Output of a DFT surrogate for possibly hypothetical materials (not first-principles results):

With ML-r²SCAN, we obtain for a dilute Ga solute in Rh [Fm-3m] a heat of solution from its element of -1.23 eV.
With ML-r²SCAN, we obtain for a Ca2CuPo9Sb10(01-18) slab [R-3m] a work function of 4.39 eV.
Calculations on Fe8O32Si7Sr8V [Cm] with ML-HSE06 yield a formation energy of -2.63 eV per atom.
With ML-r2SCAN+rVV10, we obtain for Hf6NiSb2 [P-62m] a shear modulus of 80 GPa.
Calculations on ordered La2Ge0.5Si0.5 [C2/c] with ML-r²SCAN yield a resistivity at 300 K of 182 μΩ cm.
With ML-r2SCAN with HSE06's shift, we obtain for amorphous Ga60Se40 oxide (remark: a learned potential made the glass; this method failed a lab check) a predicted Tauc gap of 4.33 eV.
Calculations on an O64PbZr31(111) slab [P-42m] with ML-r2SCAN+rVV10 yield an ionization potential of 6.92 eV.
With ML-r2SCAN+D4, we obtain for Ag2Cu14La7S24Sc [P-3m1] a shear modulus of 23.1 GPa.